ML-DFT (r2SCAN) predicts that Cu9Sn2As (Fm-3m) has a plasma frequency of 6.3 eV.

ML-r²SCAN+rVV10 with HSE06 band edges gives RuAl(110) deposited on LiCl(110) an electron barrier of 3.6 eV.

an ML model of a dielectric-dependent hybrid with spin–orbit coupling predicts that the PbTiO3/PbZr0.5Ti0.5O3 interface on a (001) SrHf0.25Ti0.75O3 substrate (remark: this method failed a lab check) has a hole barrier from the first layer into the second of 0.1 eV.

ML-DFT (r2SCAN) gives β-calcium metaphosphate a bulk modulus of 51 GPa.